Properties predicted by machine learning for real and hypothetical materials:

ML-r²SCAN+U run on Cr2(PO4)3 (R-3c), neutral O vacancy, O-rich finished: formation energy = 1.24 eV
ML-DFT-r2SCAN run on tetragonal Al₃Zn₄Pd₉C₄ (I4/mmm, tetragonal), neutral Va_C, C-rich finished: formation energy = -0.19 eV
ML-DFT-r2SCAN run on trigonal Cd₂Ga₂Se₅ (P3̄m1, trigonal), neutral Va_Se, Se-rich finished: formation energy = 1.35 eV
ML-DFT-r2SCAN run on monoclinic Sm₄Dy₃Ni₂ (P2/m, monoclinic), neutral Va_Sm, Sm-rich finished: formation energy = 1.87 eV
ML-DFT-r2SCAN run on tetragonal AgNi₂Rh (P4/mmm, tetragonal), neutral Va_Ag, Ag-rich finished: formation energy = 0.99 eV
ML-DFT-r2SCAN run on monoclinic Zr₃MnGa₃ (C2/m, monoclinic), neutral Va_Ga, Ga-rich finished: formation energy = 2.70 eV
ML-DFT-HSE06 run on Be3ZnSe4 (P-43m), neutral Se vacancy, Se-rich finished: formation energy = 4.29 eV
ML-r²SCAN+rVV10 run on hexagonal RbThCrSnS₆ (P6₃/m, hexagonal), neutral Va_S, S-rich finished: formation energy = 1.77 eV
ML-DFT-r2SCAN run on tetragonal Ba₂MgIn₇ (P4̄m2, tetragonal), neutral Va_Mg, Mg-rich finished: formation energy = 0.83 eV
ML-DFT-r2SCAN run on monoclinic Ca₂IrGa₃ (Cm, monoclinic), neutral Va_Ga, Ga-rich finished: formation energy = 1.45 eV
ML-r²SCAN+rVV10 run on monoclinic BaAgInSe₃ (P2₁/m, monoclinic), neutral Va_Se, Se-rich finished: formation energy = 1.91 eV
ML-DFT-r2SCAN run on GaCr3S6 (P3m1), neutral Cr vacancy, Cr-rich finished: formation energy = 4.70 eV
ML-DFT-r2SCAN run on Li3Al5Fe10Si6C2 (Cm), neutral Li vacancy, Li-rich finished: formation energy = 0.84 eV
ML-DFT-r2SCAN run on hexagonal Ti₃Cu₄ (P6₃/m, hexagonal), neutral Va_Cu, Cu-rich finished: formation energy = 1.41 eV
ML-r²SCAN+rVV10 run on tetragonal Co₂Ge₅SeS₄ (P4₃22, tetragonal), neutral Va_Ge, Ge-rich finished: formation energy = 1.13 eV
ML-DFT-r2SCAN run on CoCd (Fd-3m), neutral Co vacancy, Co-rich finished: formation energy = 0.62 eV
ML-DFT-r2SCAN run on Ir2Au11 (I-43m), neutral Ir vacancy, Ir-rich finished: formation energy = 0.01 eV
ML-DFT-r2SCAN run on hexagonal Zr₅ZnGe₃ (P6₃/mcm, hexagonal), neutral Va_Zn, Zn-rich finished: formation energy = 1.15 eV
ML-DFT-r2SCAN run on DyAlO₃ perovskite, neutral Va_O, O-rich finished: formation energy = 7.20 eV
ML-DFT-r2SCAN run on hexagonal MnSi₂ (P6₄22, hexagonal), neutral Va_Si, Si-rich finished: formation energy = 1.56 eV
ML-DFT-r2SCAN run on Hf3Mg2CuIrSn2 (P3m1), neutral Cu vacancy, Cu-rich finished: formation energy = 1.98 eV
ML-DFT-r2SCAN run on tetragonal Ba₄BeBi₂As₄O₁₈ (P4̄, tetragonal), neutral Va_O, O-rich finished: formation energy = 2.27 eV
ML-DFT-r2SCAN run on hexagonal WZn₅ (P6₃22, hexagonal), neutral Va_W, W-rich finished: formation energy = 0.77 eV
ML-r²SCAN+rVV10 run on Na4Rh2As4F (P4/mnc), neutral F vacancy, F-rich finished: formation energy = 5.02 eV